Machine-learning estimates, not calculations

zinc-blende GaP, Ca_Ga–V_Ga complex carrying total charge -4 by ML-estimated HSE06 -> rate-limiting migration barrier 2.27 eV
diamond, interstitially diffusing Ru with charge +1 by surrogate HSE06 -> rate-limiting migration barrier 2.79 eV
ZrSiO4, -1 state of interstitial N, zircon-type by ML-estimated r2SCAN -> diffusion barrier 1.19 eV
BeO, +4 state of Ti(i), wurtzite by estimated HSE06 -> migration enthalpy 2.45 eV
AlN (space group P63mc), interstitial Fe [+1], wurtzite by ML-predicted r2SCAN -> migration energy 1.3 eV
GeO2 (space group P3121), B in interstitial configuration in charge state +3, α-quartz by surrogate r2SCAN -> kinetic barrier to long-range diffusion 0.91 eV
Sc2O3, As_Sc with a neighbouring V_Sc in charge state -1, bixbyite by estimated r2SCAN -> migration barrier 2.67 eV
bulk 2H-MoS2, diffusing Sb interstitials with charge +1 by ML-estimated r2SCAN -> hopping barrier for long-range diffusion 0.84 eV
In2O3 (space group Ia-3), Ge interstitial in the +2 charge state, bixbyite by ML-predicted HSE06 -> migration barrier 1.23 eV
zinc-blende BAs, interstitial Zr atom [+1] by estimated HSE06 -> rate-limiting migration barrier 2.93 eV
zinc-blende GaAs, Cr_int^+3 by ML-estimated r2SCAN -> activation energy for migration 1.37 eV
NiSi, Si-site Ru with an adjacent Si vacancy, orthorhombic by ML-r2SCAN -> kinetic barrier to long-range diffusion 1.94 eV